Task: estimate the ML-r²SCAN result for Ba2Y4Pa2TaSi3Ge3 (space group C2/m).
Answer: predicted E_gap 0.00 eV